A fitted model's guesses for known or invented materials (not first-principles results).

K4AlGa3F12 (P21/c) | ML-DD-r2SCANH with spin-orbit coupling | estimated VBM–CBM gap 7.57 eV
hexagonal hafnium(0001)/CaSrTi2O6(100) (I4mm) [perovskite (110)] Schottky contact | ML-r2SCAN+rVV10 with HSE06 band edges (remark: this method failed a lab check) | n-SBH 0.02 eV
CuScTiO4 (C2/m), (113) surface | ML-r2SCAN+U | ionization potential 5.25 eV
Ag2SnTe2S (Cmc2_1), Al_Sn, under the most favorable growth conditions for the defect | ML-r2SCAN+rVV10 with HSE06 band edges (remark: further charges may be stable) | defect formation enthalpy with the Fermi energy at midgap 0.63 eV
amorphous La oxynitride with 32% N | ML-r2SCAN+rVV10 (remark: a learned potential made the glass) | Young's modulus 67 GPa
Zr2O3(SiO3) (P21) | ML-r²SCAN | electronic part of the relative permittivity (εel) 4.11
CaMnHf2Se6 (P2_12_12_1), v_Se^×, Se-rich limit | ML-r²SCAN | defect formation energy 3.69 eV
LaGa0.75Sc0.25O3/sodium antimonate heterojunction on PbHf0.25Ti0.75O3(001) | an ML model of a dielectric-dependent hybrid + SOC (remark: this method failed a lab check) | valence band discontinuity ΔEv (positive if higher in LaGa0.75Sc0.25O3) 0.60 eV